Values estimated by a neural network for possibly hypothetical materials (not calculations).

Formula, Space group, Case, Functional, Remark, Result
AgBiP2Se6, R3, "Bi on Ag's site, in the growth that favours it most", ML-r2SCAN+rVV10 with HSE06 band edges, further charges may be stable, ΔHf (EF = E_VBM + Eg/2) 0.92 eV
non-crystalline Si0.71Al0.22Sr0.07O0.854N0.644, -, -, ML-r2SCAN with HSE06's shift, a learned potential made the glass; this method failed a lab check, estimated Eg (Tauc) 5.24 eV
SrZrTl6Te9Pd4, P4/nmm, -, ML-r2SCAN+rVV10, -, free-carrier plasma frequency 1.83 eV
"cubic Au(110) on a tetragonal ZnF2(110) substrate, lattice match 3", -, -, ML-r2SCAN+rVV10 with HSE06 band edges, this method failed a lab check, n-type barrier height 1.40 eV
orthorhombic NiGe(101) grown on hexagonal MnTe(10-10), -, -, ML-r2SCAN+rVV10, this method failed a lab check, work of separation per unit area 1.23 J m⁻²
ZnSn2O3, Cmcm, (100) surface, ML-r2SCAN+rVV10, -, ionization energy 5.01 eV
RhTiSbO6, P42nm, -, "ML-r2SCAN, quasi-harmonic to first order", -, r²SCAN orientation-averaged coefficient of linear thermal expansion at 300 K 3.9 ppm/°C
Y3Ag4Sn2Ge2, Immm, -, ML-r2SCAN, -, ΔEf -0.55 eV/atom
Cu5Al3F24, C2/m, -, ML-r2SCAN+U and HSE06, -, static εr 6.51
Ga2CuAu, P63/mmc, -, ML-r2SCAN, -, estimated bandgap 0.00 eV
NaBaBP2, Fmmm, Mg_Ba, ML-HSE06, further charges may be stable, acceptor ionization energy (-/0) 1.88 eV
NbCoO4, I41cd, -, ML-r2SCAN+U, -, static εr 33.2